Predictions of a model fitted to DFT for materials that may not exist (not simulated directly).

## amorphous SiO2/HfO2 with an oxide layer of 75% Po and 25% Dy
ML-DFT (r2SCAN) results
remark: a learned potential made the glass; this method failed a lab check; the HfO2 is largely crystalline
Vth change: -0.785 V

## CoFe4Hf5 in P4/mmm, #123
ML-DFT (r2SCAN) results
plasma energy ħω_p: 3.29 eV

## Au2Pb contact on H-terminated diamond(111)
ML-r2SCAN with HSE06 band edges results
remark: this method failed a lab check
electron Schottky barrier: 4.69 eV

## amorphous As22S5Ga9Te64
an ML model of a learned potential results
specific mass: 5.34 g/cm3